1. SrHg (110) [Pm-3m]/4H silicon carbide (11-20): ML-r²SCAN+rVV10 with HSE06 band edges (remark: this method failed a lab check) electron barrier 1.78 eV
2. amorphous N43Al40Si17 oxynitride with 50% N: ML-r²SCAN+rVV10 (remark: a learned potential made the glass) formation energy -1.64 eV/atom
3. Ca2GaPO6 (P21/c): ML-r²SCAN+U, with HSE06's ε∞ static dielectric constant 16.5
4. CdAlSbSe (Pmn2₁): ML-DFT-r2SCAN estimated band gap 1.21 eV
5. Na(110) on YTaO4(010) (M′-fergusonite structure): ML-r²SCAN+rVV10 (remark: this method failed a lab check) work of separation 0.49 J/m²
6. CuZn₄S₅ (P-4m2): ML-DFT-r2SCAN resistivity at 300 K 38.8 μΩ cm
7. β-Ga₁.₇₅In₀.₂₅O₃/β-Al₁.₂₅In₀.₅Ga₀.₂₅O₃ heterostructure, pseudomorphic on β-Al₀.₅In₀.₂₅Ga₁.₂₅O₃(001): an ML model of a dielectric-dependent hybrid + SOC (remark: this method failed a lab check) hole barrier from the first layer into the second 0.14 eV
8. Ba5Rh6O18 (Im-3): ML-DFT-r2SCAN (remark: without LO-TO splitting) highest zone-center phonon frequency 642 cm⁻¹
9. PaTaVO₆(0001) surface (P-31c), from the bulk band edges: ML-DFT-r2SCAN ionization potential 3.91 eV
10. amorphous SiO2/HfO2 with an oxide layer of 75% Ta and 25% Nd: ML-DFT-r2SCAN (remark: a learned potential made the glass; this method failed a lab check; the HfO2 is largely crystalline) threshold shift -0.223 V
11. VO(AsO4) (P-1), (110) surface: ML-DFT-r2SCAN ionization potential 8.71 eV
12. silver (001) deposited on FeSi-structured rhodium silicide (110): ML-r²SCAN+rVV10 (remark: this method failed a lab check) work of separation 2.14 J/m²
13. As₁₈Ge₃₃S₂₅Te₂₄ glass: ML-r²SCAN+rVV10 (remark: a learned potential made the glass) Young's modulus 25.8 GPa
14. amorphous Co44Hf28Si28 oxide: ML-DFT-r2SCAN (remark: a learned potential made the glass) static dielectric constant 11.2
15. Mg₂ZrO₄ (Imma): ML-DFT-HSE06 electronic permittivity 3.28
16. K₂MgTiZn₅Se₉ (P4/nmm): ML-DFT-r2SCAN (remark: without LO-TO splitting) highest zone-center phonon frequency 353 cm⁻¹